Al5P3Te3 (Pmm2), (011) surface
functional: an ML model of the study of adsorption in HSE06+D4 (starting from r²SCAN+rVV10's structures)
adsorption energy of sulfur from HSE06 with the D4 dispersion correction: -0.96 eV

AgCd2InSe4 (I-42m), hydrogen interstitial, in the growth that favours it most
functional: ML-r²SCAN+rVV10 with HSE06 band edges
remark: further charges may be stable
defect formation energy E^f for a mid-gap Fermi level: 1.25 eV

Pb(001)/zircon-type YVO4(110) interface
functional: ML-r²SCAN+rVV10 with HSE06 band edges
n-type Schottky barrier: 0.28 eV

Sr2Mn6Ga3 (P-62m)
functional: ML-r²SCAN
plasma frequency: 1.92 eV

Cr(110)/Si-ended 312 MAX-type Ti3SiC2(0001) interface
functional: ML-r²SCAN+rVV10
remark: this method failed a lab check
ideal work of separation: 4.18 J/m^2

RbLiPaBr6 (P-31c)
functional: ML-r²SCAN+rVV10
electron effective mass: 40 m₀

Tl6Ge2O7 (P-3), (20-21) facet, from the bulk band edges
functional: ML-r²SCAN
E_vac − E_VBM: 4.84 eV

VSe2I2 (C2/m)
functional: ML-r²SCAN
shear modulus: 8.5 GPa

amorphous SiO2/HfO2 with a mixed-oxide dipole layer (50% W, 50% Nb)
functional: ML-r²SCAN
remark: a learned potential made the glass; this method failed a lab check; the HfO2 is largely crystalline
change in threshold voltage: -0.211 V

Zr4Au3Cr3Re2 (R-3m), (10-17) facet
functional: ML-r²SCAN
E_surf: 2.12 J/m^2

ThZrB2 (Fd-3m), neutral boron vacancy defect, B-rich
functional: ML-r²SCAN
defect formation enthalpy ΔH_f: 1.68 eV

Ba2SnAs2 (P21/c), barium vacancy defect, in the growth that favours it most
functional: ML-r²SCAN with HSE06 band edges
remark: further charges may be stable
defect formation energy E^f for a mid-gap Fermi level: 1.57 eV

NiAl(110) on Sc2Si2O7(111) (thortveitite structure)
functional: ML-r²SCAN+rVV10 with HSE06 band edges
n-type Schottky barrier: 2.01 eV

CaSrPdSn (I222)
functional: ML-r²SCAN
estimated bandgap: 0.00 eV

Ag2HgSiS4 (Pc), neutral sulfur vacancy defect, S-rich
functional: ML-HSE06+D3
defect formation enthalpy ΔH_f: 1.80 eV

Cs7Pr7Zn11As2Se22 (Cmcm), Pr on Zn's site, in the growth that favours it most
functional: ML-r²SCAN+rVV10 with HSE06 band edges
remark: further charges may be stable
defect formation energy E^f for a mid-gap Fermi level: 1.64 eV

Bi(0001)/CrB-type NbB(111) interface
functional: ML-r²SCAN+rVV10
remark: this method failed a lab check
ideal work of separation: 1.32 J/m^2

LaYMn2Cu2Se6 (P21/m)
functional: ML-r²SCAN+rVV10, without spin-orbit coupling, averaged at 300 K, over all directions
avg. m_h*: 0.75 m₀

amorphous tantalum oxynitride (N/(N+O) = 0.2)
functional: ML-r²SCAN
remark: a learned potential made the glass
ΔE_f: -2.37 eV per atom

amorphous Al75Ca16Ge9 oxide
functional: ML-r²SCAN
remark: a learned potential made the glass
static dielectric constant: 9.2

amorphous Co81B16Ta3
functional: ML-r²SCAN
remark: a learned potential made the glass; the modulus is about 15% above a fully relaxed glass's
Young's modulus of elasticity: 174 GPa

YNiBr2F3 (C2/c), (001) facet, from the bulk band edges
functional: ML-r²SCAN+U
E_vac − E_VBM: 7.73 eV

La3Sc3Cr7Co7B4 (Cm)
functional: ML-r²SCAN
plasma frequency: 1.35 eV

Au(001)/rock salt-type KCl(110) interface
functional: ML-r²SCAN+rVV10
remark: this method failed a lab check
ideal work of separation: 0.45 J/m^2